Estimates for ideal, clean interfaces

When CaMoO₄ (001) on top of Cu₂ZnSnS₄ (100) is calculated with ML-estimated r2SCAN+rVV10, the work per unit area to separate the interface into two free surfaces is 0.47 J m-2. When BaAu₂P₄ (001) on top of HoNiSb (110) is calculated with ML-estimated r2SCAN+rVV10, the work per unit area to separate the interface into two free surfaces is 1.93 J m-2. When PdGa (100) on top of SrNiF₆ (10-10) is calculated with ML-estimated r2SCAN+rVV10 (remark: this method failed a lab check: work of separation), the work per unit area to separate the interface into two free surfaces is 1.72 J m-2. When TiN(001) on TiSi2(010) (C54 structure) is calculated with ML-estimated r2SCAN+rVV10 (remark: this method has passed no lab check, and failed one on pairs that react), the reversible work per unit area to separate the interface into two free surfaces is 1.6 J m-2. When CoGa₃ (100) on top of hexagonal C (0001) is calculated with ML-estimated r2SCAN+rVV10, the work per unit area to separate the interface into two free surfaces is 0.31 J m-2. When Ta₂N (10-10) on top of tetragonal YSi₂ (001) is calculated with ML-estimated r2SCAN+rVV10, the work per unit area to separate the interface into two free surfaces is 2.97 J m-2. We ran ML-estimated r2SCAN+rVV10 on Y₂O₃ (110) with a Zn (0001) overlayer (remark: this method failed a lab check: a work of adhesion's change between two substrates) and found that its reversible work per unit area to separate the interface into two free surfaces is 1.12 J m-2. We ran ML-estimated r2SCAN+rVV10 on P4/mmm MnPd(001) on I41/amd Sn(100) and found that its work per unit area to separate the interface into two free surfaces is 2.7 J m-2. We ran ML-estimated r2SCAN+rVV10 on NbSi₂ (0001) on top of Zr₅Si₃ (0001) and found that its work per unit area to separate the interface into two free surfaces is 3.75 J m-2. We ran ML-estimated r2SCAN+rVV10 on Gd₃NbO₇ (010) on top of Ge₂ON₂ (110) and found that its work per unit area to separate the interface into two free surfaces is 1.6 J m-2. When Im-3m Nb(111) on Fm-3m PaN(111) is calculated with ML-estimated r2SCAN+rVV10, the work per unit area to separate the interface into two free surfaces is 3.69 J m-2. We ran ML-estimated r2SCAN+rVV10 on P63/mmc Dy(10-10) on Pnma Co2Si(101) and found that its work per unit area to separate the interface into two free surfaces is 3.89 J m-2. When MoP (10-10) on top of CuSe₂ (101) is calculated with ML-estimated r2SCAN+rVV10, the work per unit area to separate the interface into two free surfaces is 1.09 J m-2. We ran ML-estimated r2SCAN+rVV10 on Fm-3m Al(110) on Pm-3n Mo3Si(110) and found that its work per unit area to separate the interface into two free surfaces is 4.67 J m-2. When Fm-3m LaTe(100) on Fd-3m YIr2(111) is calculated with ML-estimated r2SCAN+rVV10, the work per unit area to separate the interface into two free surfaces is 2.37 J m-2. When NiSi₂ (111) on top of NbAs₂ (20-1) is calculated with ML-estimated r2SCAN+rVV10, the work per unit area to separate the interface into two free surfaces is 1.81 J m-2. We ran ML-estimated r2SCAN+rVV10 on I4mm Pb2ZrTiO6(100) [perovskite (110)] on P4/nmm TmOI(001) and found that its work per unit area to separate the interface into two free surfaces is 0.32 J m-2. When Ta₂Se (001) on top of Zr₉S₂ (001) is calculated with ML-estimated r2SCAN+rVV10, the work per unit area to separate the interface into two free surfaces is 1.64 J m-2. When LaZn (100) on top of Ba₂Nb₅O₉ (001) is calculated with ML-estimated r2SCAN+rVV10, the work per unit area to separate the interface into two free surfaces is 2.23 J m-2. We ran ML-estimated r2SCAN+rVV10 on I41/amd Sn(110) on Fm-3m LiI(111) (remark: this method failed a lab check: work of separation) and found that its work per unit area to separate the interface into two free surfaces is 0.3 J m-2. When Bi₂O₂Se (103) on top of Sb₂Se₃ (101) is calculated with ML-estimated r2SCAN+rVV10, the work per unit area to separate the interface into two free surfaces is 0.51 J m-2. When Ti₂O (01-11) on top of HoTl (110) is calculated with ML-estimated r2SCAN+rVV10, the work per unit area to separate the interface into two free surfaces is 2.41 J m-2. When Ir₂Si (100) on top of CaF₂ (111) is calculated with ML-estimated r2SCAN+rVV10 (remark: this method failed a lab check: work of separation), the work per unit area to separate the interface into two free surfaces is 0.43 J m-2. When SrTl (110) on top of Ce₂N₂Se (01-11) is calculated with ML-estimated r2SCAN+rVV10 (remark: this method failed a lab check: work of separation), the work per unit area to separate the interface into two free surfaces is 1.1 J m-2.